ML-r2SCAN with HSE06 band edges gives a LaPd₅ contact to Si (110), with C segregation (remark: this method failed a lab check) a ΦBn of 0.6 eV.

ML-HSE06 + spin-orbit coupling predicts that the InAs–In₀.₄₃₇₅Al₀.₅Ga₀.₀₆₂₅As₀.₁₈₇₅Sb₀.₈₁₂₅ heterointerface, strained to GaSb (001) (remark: this method failed a lab check) has a VBO (InAs relative to In₀.₄₃₇₅Al₀.₅Ga₀.₀₆₂₅As₀.₁₈₇₅Sb₀.₈₁₂₅) of -0.4 eV.

ML-r2SCAN+rVV10 predicts that rhombohedral KLaTe₂ (10-14)/tetragonal InGaSb₂ (100) [zincblende (110)] (remark: this method failed a lab check) has a work of separation W_sep of 0.5 J m-2.

ML-HSE06 on a learned potential's paths gives sulfur interstitial migration in Ca₃MgCdTe₂S₃ in #2 (path: the easiest) a migration energy barrier of 0.5 eV.

ML-r2SCAN+rVV10 gives a neutral V_Ba center in barium platinum bismuth antimonide BaPt₂BiSb in #11 (Ba-rich) an E_form of 4.2 eV.

ML-r2SCAN predicts that FeTc₃Ni₃Sb₇Ir₄ in #13 has a bulk modulus of 164 GPa.

ML-r2SCAN gives Mn4F3Al in P4/mmm a formation enthalpy of -1.6 eV per atom.

ML-r2SCAN+rVV10 predicts that Rb2PdBr4 in P4/mmm has a bulk modulus of 14 GPa.

ML-r2SCAN predicts that the cobalt palladium ruthenium sulfide Co₁₂Pd₁₂RuS₁₅ in #119 has a formation enthalpy of -0.3 eV per atom.

ML-RPBE gives a (011) slab of gadolinium zinc oxide Gd₂Zn₂O₅ in #60 an E_ads(N) from RPBE of 2.3 eV.

ML-HSE06 gives a N_Se center in Ba₂B₄Se₁₃ in #14 (remark: further charges may be stable) a (0/-) defect level above the top of the valence band of 0.8 eV.

ML-r2SCAN+rVV10 with HSE06 band edges predicts that a S_F center in BaSb₂F₁₂ in #2 (remark: further charges may be stable) has a (0/-) defect level above the top of the valence band of 5.9 eV.

ML-HSE06 + spin-orbit coupling gives the Al₀.₈₁₂₅Ga₀.₁₈₇₅P–Al₀.₀₆₂₅Ga₀.₉₃₇₅As₀.₈₁₂₅P₀.₁₈₇₅ heterointerface, strained to GaAs₀.₈₇₅P₀.₁₂₅ (001) (remark: this method failed a lab check) a VBO (Al₀.₈₁₂₅Ga₀.₁₈₇₅P relative to Al₀.₀₆₂₅Ga₀.₉₃₇₅As₀.₈₁₂₅P₀.₁₈₇₅) of -0.7 eV.

ML-r2SCAN predicts that the Pt host with Fe solute at T = 800 K has a Gibbs free energy of grain boundary segregation of 0.1 eV.

ML-r2SCAN gives Ce2Mg4In5Ga12Pd3 in P-3m1 a formation enthalpy of -0.4 eV per atom.

ML-HSE06 + spin-orbit coupling gives the Si₀.₃₄₃₇₅Ge₀.₆₅₆₂₅–Si₀.₉₃₇₅Sn₀.₀₆₂₅ heterointerface, strained to Ge (110) (remark: this method failed a lab check) a VBO (Si₀.₃₄₃₇₅Ge₀.₆₅₆₂₅ relative to Si₀.₉₃₇₅Sn₀.₀₆₂₅) of 0.3 eV.